Surrogate-model predictions

HfSi(210) deposited on BaSe(100) was studied in ML-r2SCAN+rVV10 (remark: this method failed a lab check: work of separation), where its interfacial work of separation equals 0.74 J m⁻².

I4/mmm TiH2(101) on Fd-3m LaRh2(100) was studied in ML-r2SCAN+rVV10, where its interfacial work of separation equals 2.76 J m⁻².

fcc Co(111) deposited on RuAl(110) was studied in ML-r2SCAN+rVV10, where its interfacial work of separation equals 4.12 J m⁻².

Within ML-r2SCAN+rVV10, Pm-3m LaPd3(100) on I-4 ZnAl2Te4(100) (remark: this method failed a lab check: work of separation) is found to have an interfacial work of separation of 1.75 J m⁻².

Mo(100) deposited on V3S(110) was studied in ML-r2SCAN+rVV10, where its interfacial work of separation equals 5.4 J m⁻².

YP(100) deposited on Ti(10-10) was studied in ML-r2SCAN+rVV10, where its interfacial work of separation equals 2.46 J m⁻².

Within ML-r2SCAN+rVV10, Ga(100) deposited on Hf5Si3(0001) is found to have an interfacial work of separation of 3.5 J m⁻².

R32 Ni3Se2(11-20) on Pm-3m ScAl3(110) was studied in ML-r2SCAN+rVV10, where its interfacial work of separation equals 3.79 J m⁻².

Ba3SnO(110) deposited on BeTe(110) was studied in ML-r2SCAN+rVV10 (remark: this method failed a lab check: work of separation), where its interfacial work of separation equals 0.63 J m⁻².

P-4m2 Ga2AsP(100) [zincblende (110)] on F-43m CdSe(110) was studied in ML-r2SCAN+rVV10, where its interfacial work of separation equals 0.59 J m⁻².

Au(001)/BaO-terminated cubic perovskite-structured BaTiO3(001) was studied in ML-r2SCAN+rVV10 (remark: this method failed a lab check: a work of adhesion's change between two substrates), where its interfacial work of separation equals 0.76 J m⁻².

Within ML-r2SCAN+rVV10, Na2S(110) deposited on Mg2Sn(110) is found to have an interfacial work of separation of 1.1 J m⁻².

Pm-3n Nb3Ge(100) on Pm-3m VTc(110) was studied in ML-r2SCAN+rVV10, where its interfacial work of separation equals 4.42 J m⁻².

Within ML-r2SCAN+rVV10, Sb2Te(0001) deposited on Cu3Al(100) is found to have an interfacial work of separation of 1.16 J m⁻².

Ag2F(01-11) deposited on Sn(100) was studied in ML-r2SCAN+rVV10, where its interfacial work of separation equals 1.24 J m⁻².

Tb(10-10) deposited on SrMoO4(001) was studied in ML-r2SCAN+rVV10 (remark: this method failed a lab check: work of separation), where its interfacial work of separation equals 2.06 J m⁻².